Crystal	Space group	Functional	Predicted dE_g^dir/d ln V [eV]
La4MgFe7B4O20	#11	ML-r2SCAN+U	1.99
Gd2W4O15	#14	ML-r2SCAN	-0.70
BaMnV2O8	C2/m	ML-r2SCAN+U	-2.10
Cu2CdSnTe4	I-4	ML-r2SCAN+rVV10	-2.36
O2H8I3NAl	Pna21	ML-r2SCAN+rVV10	-0.80
Gd3BiO3	#12	ML-r2SCAN	-1.66
S20H26CoF8N4O10	#2	ML-r2SCAN+rVV10	0.60
B6H6NO6PZn	#11	ML-r2SCAN+rVV10	0.38
ZrH4	#84	ML-r2SCAN	1.54
CsK2Li12Fe3O12	#14	ML-r2SCAN	0.16
YBiO3	#14	ML-r2SCAN+U	1.79
AgAuZnSnSe4	Cm	ML-r2SCAN+rVV10	-0.64
Co2Ni4Mo3O12	#2	ML-r2SCAN+U	1.26
BaRbW2O8	#2	ML-r2SCAN	0.34
Mg2CrTa2O8	#2	ML-r2SCAN+U	7.00